These calculated values have been blurred a little, so none is exact

formula	space group	system	theory	remark	result
polar orthorhombic HfO2	-	La on Hf's site next to N on O's site	approximate HSE06	-	+1/0 ionization level above the VBM 1.76 eV
4H-SiC	P63mc	first-neighbour pair formed by S occupying one C site and Ga occupying one Si site	approximate HSE06	at or just beyond a band edge in HSE06	location of ε(0/-1) above the valence band edge 2.86 eV
Hf0.5Zr0.5O2 in hafnia's polar orthorhombic form, with Hf and Zr in alternate (001) planes	-	1NN complex of La on the Zr sublattice with the La-on-Hf substitution	approximate HSE06	the host may rearrange around La_Hf–La_Zr(+2); the host may rearrange around La_Hf–La_Zr(+1)	E(+2/+1) − E_VBM 0.57 eV